Estimated by a model fitted to DFT

α-Al2O3 in R-3c, V_Al vacancy paired with the aluminum vacancy by ML-estimated HSE06 (remark: shallow levels aren't counted) -> -5/-6 thermodynamic level (from VBM) 2.99 eV
zinc-blende ZnS, Hf at a site normally held by Zn paired with Na occupying one Zn site at nearest-neighbour distance by ML-predicted HSE06 (remark: shallow levels aren't counted) -> location of ε(+1/0) above the valence band edge 2.88 eV
α-quartz SiO2, nearest-neighbour pair of the As-on-O substitution and substitutional Li on the Si site by surrogate HSE06 -> pair binding energy for a Fermi level at mid-gap 5.27 eV
h-BN, complex of Ag at a B site and I on the N site by surrogate HSE06 -> association energy for Ag_B(0) + I_N(+2) → Ag_B–I_N(+2) 2.72 eV